## Cu3KSb2(20-1) surface (C2/m, #12)
ML-DFT (r2SCAN) results
work function φ: 3.48 eV

## ML tin selenide on a niobium nitride (100) electrode
ML-r2SCAN+rVV10 with HSE06 band edges results
remark: this method failed a lab check
φBn: 0.33 eV

## Al2VS4 (C2/m), K on S's site
ML-r2SCAN with HSE06 band edges results
remark: further charges may be stable
transition level ε(+/0) measured from the VBM: 1.38 eV

## LuI2 in bilayer form
ML-r2SCAN+rVV10 results
remark: this method failed a lab check
ideal work of separation: 0.217 J/m²

## InSeSn (Pnma, #62)
ML-DFT (PBEsol) results
G: 13.7 GPa

## Zn0.1875Mg0.8125S/In0.1875Al0.0625Ga0.75As0.5Sb0.5 on In0.0625Al0.9375Sb(001)
ML-HSE06 + spin-orbit coupling results
remark: this method failed a lab check
valence band offset (Zn0.1875Mg0.8125S relative to In0.1875Al0.0625Ga0.75As0.5Sb0.5): -2.05 eV

## CuAu2Cl8 (P21/c), (001) surface, from the bulk band edges
ML-DFT (r2SCAN) results
ionization potential (IP): 7.57 eV

## GaAsSb (Sb fraction 0.75)–InAsP (P fraction 0.875) heterointerface, strained to InP (001)
ML-HSE06 + spin-orbit coupling results
remark: this method failed a lab check
conduction band offset (InAs0.125P0.875 relative to GaAs0.25Sb0.75): -0.37 eV